Estimated by a model fitted to DFT

According to ML-r²SCAN+rVV10, Sr2Nb2O7(010) (Cmc21) covered by RbTbSe2(11-20) (R-3m) has a work of separation of 0.68 J/m².
According to ML-r²SCAN+rVV10, SrO(100) (Fm-3m) covered by YGe3(021) (Cmcm) (remark: this method failed a lab check: work of separation) has a work of separation of 0.74 J/m².
According to ML-r²SCAN+rVV10, BaO(100) (Fm-3m) covered by Al(111) (Fm-3m) (remark: this method failed a lab check: work of separation) has a work of separation of 0.93 J/m².
At the ML-r²SCAN+rVV10 level, Bi2Te2Se(0001) (R-3m) covered by HoRh(110) (Pm-3m) (remark: this method failed a lab check: work of separation) shows a work of separation of 1.52 J/m².
According to ML-r²SCAN+rVV10, Im-3m Cr(100) on Fm-3m NdSe(100) has a work of separation of 1.62 J/m².
According to ML-r²SCAN+rVV10, B2O3(01-11) (P3121) covered by TiRu(100) (Pm-3m) (remark: this method failed a lab check: work of separation) has a work of separation of 1.45 J/m².
According to ML-r²SCAN+rVV10, MoO3(100) (Pnma) covered by ThIr5(0001) (P6/mmm) (remark: this method failed a lab check: work of separation) has a work of separation of 1.68 J/m².
At the ML-r²SCAN+rVV10 level, Ti(0001) on Nb2C(01−11) (anti-CdI2 structure) (remark: this method has passed no lab check, and failed one on pairs that react) shows a work of separation of 4.32 J/m².
According to ML-r²SCAN+rVV10, FeAl6(111) (Cmcm) covered by Os(0001) (P63/mmc) has a work of separation of 4.4 J/m².
At the ML-r²SCAN+rVV10 level, Pm(0001) (P63/mmc) covered by NbAs2(20-1) (C2/m) shows a work of separation of 2.91 J/m².
According to ML-r²SCAN+rVV10, GaAs(110) (F-43m) covered by ZrRu(110) (Pm-3m) (remark: this method failed a lab check: work of separation) has a work of separation of 2.68 J/m².
According to ML-r²SCAN+rVV10, P-4m2 InGaAs2(100) [zincblende (110)] on Ia-3 Dy2O3(110) has a work of separation of 0.68 J/m².